Estimated by a model fitted to DFT

- diamond, Pd occupying one C site next to F substituting for C: ML-predicted HSE06 (remark: shallow levels aren't counted) -1/-2 charge-state transition energy above the VBM 4.45 eV
- rhombohedral perovskite LaAlO3, vacant Al site paired with the S_O substitutional defect at nearest-neighbour distance: surrogate HSE06 (remark: shallow levels aren't counted) E(+3/+2) − E_VBM 1.74 eV
- ceria (CeO2) (Fm-3m), complex of indium at a cerium site and scandium at a cerium site: ML-HSE06 (remark: shallow levels aren't counted) location of ε(+1/0) above the valence band edge 0.8 eV
- zinc-blende ZnSe (F-43m), Nb substituting for Zn adjacent to F occupying one Se site: ML-HSE06 (remark: shallow levels aren't counted) transition level above valence band (+1/0) 1.75 eV